# Estimates from a network trained on simulations for real and hypothetical materials (not calculations)

Ru2Si3 in P2_1/c, Li interstitial by an ML model of the study of a defect (r²SCAN+rVV10, against HSE06's band edges) (remark: further charges may be stable) => defect formation enthalpy at mid-gap EF under the growth conditions most favourable to the defect 1.55 eV
ordered AgInSe0.5S1.5 in C2, P-for-In substitution, at the defect's most favorable μ limit by ML-r²SCAN+rVV10 with HSE06 band edges (remark: further charges may be stable) => defect formation energy at mid-gap 1.29 eV
SnBa2Te3 in P-3m1, Sn-site vacancy, at the defect's most favorable μ limit by ML-r²SCAN with HSE06 band edges (remark: further charges may be stable) => defect formation energy at mid-gap 0.30 eV
Hg4BeSe5 in I-4, O on Se's site, in the growth that favours it most by ML-r²SCAN+rVV10 with HSE06 band edges (remark: further charges may be stable) => defect formation energy at mid-gap 2.16 eV
PdMgY2O6 in R-3, Ru interstitial by an ML model of the study of a defect (r²SCAN, against HSE06's band edges) (remark: further charges may be stable) => defect formation enthalpy at mid-gap EF under the growth conditions most favourable to the defect 5.95 eV
Sb2Te3 in C2/m, Al on Sb's site, in the growth that favours it most by ML-r²SCAN+rVV10 with HSE06 band edges (remark: further charges may be stable) => defect formation energy at mid-gap 0.21 eV
Sc2Si4O11 in P-1, Sc-on-Si antisite defect, at the defect's most favorable μ limit by ML-r²SCAN+rVV10 with HSE06 band edges (remark: further charges may be stable) => defect formation energy at mid-gap 1.20 eV
C3H10CdNO7P in Cc, F-for-O substitution, at the defect's most favorable μ limit by ML-r²SCAN with HSE06 band edges (remark: further charges may be stable) => defect formation energy at mid-gap 1.00 eV
WZnO3F2 in Cmcm, O-on-F antisite defect, at the defect's most favorable μ limit by ML-r²SCAN with HSE06 band edges (remark: further charges may be stable) => defect formation energy at mid-gap 1.27 eV
BiHS2O6 in Cc, N-for-O substitution, at the defect's most favorable μ limit by ML-r²SCAN+rVV10 with HSE06 band edges (remark: further charges may be stable) => defect formation energy at mid-gap 2.52 eV
Bi2ScNaRb2 in Ibam, Si-for-Bi substitution, at the defect's most favorable μ limit by ML-r²SCAN with HSE06 band edges (remark: further charges may be stable) => defect formation energy at mid-gap 0.90 eV
BaHfN2 in P4/nmm, Se on N's site, in the growth that favours it most by ML-r²SCAN with HSE06 band edges (remark: further charges may be stable) => defect formation energy at mid-gap 1.49 eV
InBa2O3F in P4/nmm, F-site vacancy, at the defect's most favorable μ limit by ML-r²SCAN with HSE06 band edges (remark: further charges may be stable) => defect formation energy at mid-gap 0.11 eV
LaTeI in Pmmn, Au interstitial by an ML model of the study of a defect (r²SCAN+rVV10, against HSE06's band edges) (remark: further charges may be stable) => defect formation enthalpy at mid-gap EF under the growth conditions most favourable to the defect 0.86 eV
PtSm2BaO5 in P4/mbm, Cu interstitial, at the defect's most favorable μ limit by ML-r²SCAN with HSE06 band edges (remark: further charges may be stable) => defect formation energy at mid-gap 3.50 eV
Ba2NF in Fd-3m, Ba self-interstitial, at the defect's most favorable μ limit by ML-r²SCAN with HSE06 band edges (remark: further charges may be stable) => defect formation energy at mid-gap 3.20 eV
BaZrN2 in P4/nmm, interstitial C, in the growth that favours it most by ML-r²SCAN with HSE06 band edges (remark: further charges may be stable) => defect formation energy at mid-gap 2.14 eV
ScLaO3 in Pnma, Mg-for-Sc substitution, at the defect's most favorable μ limit by ML-r²SCAN with HSE06 band edges (remark: further charges may be stable) => defect formation energy at mid-gap -0.82 eV
anti-Ruddlesden–Popper Bi2Ca4O, H interstitial, at the defect's most favorable μ limit by ML-r²SCAN+rVV10 with HSE06 band edges (remark: further charges may be stable) => defect formation energy at mid-gap 1.21 eV
GaS in P-6m2, H-for-S substitution, at the defect's most favorable μ limit by ML-r²SCAN+rVV10 with HSE06 band edges (remark: further charges may be stable) => defect formation energy at mid-gap 1.73 eV
MgBe3Te4 in P-4m2, Be vacancy, in the growth that favours it most by ML-r²SCAN+rVV10 with HSE06 band edges (remark: further charges may be stable) => defect formation energy at mid-gap 0.25 eV
CsBGeS3 in P2_1/m, Ge-site vacancy, at the defect's most favorable μ limit by ML-r²SCAN with HSE06 band edges (remark: further charges may be stable) => defect formation energy at mid-gap 0.71 eV
HfO2 in C2/m, H interstitial, at the defect's most favorable μ limit by ML-r²SCAN with HSE06 band edges (remark: further charges may be stable) => defect formation energy at mid-gap 0.78 eV
Al5As3Se3 in I2_12_12_1, Sn-for-As substitution by an ML model of the study of a defect (r²SCAN+rVV10, against HSE06's band edges, with one trapped carrier's self-interaction removed) (remark: further charges may be stable) => defect formation enthalpy at mid-gap EF under the growth conditions most favourable to the defect 1.28 eV